According to ML-r2SCAN shifted to the HSE06 gap+SOC, Al₄Bi₃Sb₉As₂Se₂₁ (space group P2/c, no. 13) has a n at 589 nm of 4.30.
According to ML-r2SCAN, LuCoGe (space group P-62m) has a total magnetic moment per atom of 0.000 μB/atom.
According to ML-r2SCAN, CaHfS3 (space group P4/mbm) has an estimated direct gap E_g,dir with spin-orbit coupling included of 1.31 eV.
At the ML-r2SCAN level, SrCaYCu₃Ni₃ (space group P6/mmm, no. 191) shows an elastic constant C11 of 139 GPa.
At the ML-r2SCAN+U shifted to the HSE06 gap level, PuHg₁₂Mo₃S₈F₂₄ (space group P1̄, no. 2) shows a n at 589 nm of 2.14.
According to ML-r2SCAN, InAl(BS3)2 (space group R-3) (at 300 K) has a percentage of the inverse lifetime of heat-carrying phonons due to four-phonon collisions of 5.79.
At the ML-r2SCAN level, a neutral C vacancy in Ta4AlSiC2 (space group P-6m2) shows a M_tot(with vacancy) − M_tot(pristine) of 0.000 Bohr magnetons.
At the ML-r2SCAN and r2SCAN+rVV10 level, C₈H₂₀BNaO₄ (space group P2₁2₁2, no. 18) shows a max. polar LO freq. of 3285 cm^-1.
According to ML-HSE06, CsKSiTe₃ (space group P2₁/c, no. 14) has an estimated minimum vertical gap between the valence and conduction bands of 2.12 eV.
According to ML-r2SCAN, AgInWU (space group Pmmm) has a Drude plasma energy (maximum over directions) of 3.54 eV.
According to ML-r2SCAN+rVV10, LiSb₂SeS₃ (space group R3̄m, no. 166) has a density ρ of 4.31 g cm⁻³.
At the ML-r2SCAN+rVV10 level, K₂In₂BiAs (space group P4mm, no. 99) shows a fraction of incident sunlight absorbed by an opaque specimen of 58.7 %.
According to ML-r2SCAN, LaCoIn₅ (space group P4/mmm, no. 123) has an elastic constant C12 of 34 GPa.
At the ML-r2SCAN level, CrW₃S₈ (space group P6̄m2, no. 187) shows a density ρ of 6.50 g cm⁻³.
At the ML-r2SCAN+rVV10 level, SnGa2 (space group C2/m) shows a λ × ρ_0 of 10.8 ×10⁻¹⁶ Ω m².
At the ML-r2SCAN+SOC level, Rb₃AgCr₂O₈ (space group P3̄m1, no. 164) shows a SOC-induced conduction-band spin splitting of 0.0 meV.